Surrogate-model predictions

When P42/mnm CoGa3(111) on P63/mmc WB2(0001) is calculated with ML-r2SCAN+rVV10, the work of separation is 4.1 J/m².
When Fm-3m Rb2Te(111) on R-3m B6P(01-12) is calculated with ML-r2SCAN+rVV10, the work of separation is 0.5 J/m².
When tetragonal Ti₂N(110) deposited on rhombohedral Ni₃Se₂(101̄1) is calculated with ML-r2SCAN+rVV10, the work of separation is 3.6 J/m².
When rhombohedral PdCoO₂(011̄2) deposited on tetragonal CdAs₂(100) is calculated with ML-r2SCAN+rVV10 (remark: this method failed a lab check: work of separation), the work of separation is 1 J/m².
When monoclinic TaSe₃(001) deposited on pyrochlore Bi₂Ir₂O₇(110) is calculated with ML-r2SCAN+rVV10, the work of separation is 1.5 J/m².
We ran ML-r2SCAN+rVV10 on anti-ThCr2Si2-type Gd₂BiO₂(101) deposited on orthorhombic IrGe(001) and found that its work of separation is 1.6 J/m².
We ran ML-r2SCAN+rVV10 on Fm-3m Ir(111) on P-31m Ta2N(0001) and found that its work of separation is 6.6 J/m².
When tetragonal TaAs(101) deposited on cubic LaPd₃(100) is calculated with ML-r2SCAN+rVV10, the work of separation is 3.2 J/m².
We ran ML-r2SCAN+rVV10 on cubic Ta₃Al₂C(100) deposited on cubic Sc₄C₃(100) (remark: this method failed a lab check: work of separation) and found that its work of separation is 3.6 J/m².
We ran ML-r2SCAN+rVV10 on NaCl-type NdTe(100) deposited on hexagonal MnSb(101̄0) and found that its work of separation is 1 J/m².
When orthorhombic Ir₂Si(010) deposited on cubic MgS(100) is calculated with ML-r2SCAN+rVV10 (remark: this method failed a lab check: work of separation), the work of separation is 1 J/m².
We ran ML-r2SCAN+rVV10 on orthorhombic MgSiN₂(100) deposited on orthorhombic Ag₃AsS₄(110) and found that its work of separation is 1 J/m².